# Learned estimates of DFT results for known or invented materials (not calculations)

[ML-r2SCAN+rVV10] glassy Si0.66B0.17Al0.12Ti0.05O1.86 (remark: a learned potential made the glass): density = 2.25 g/cm³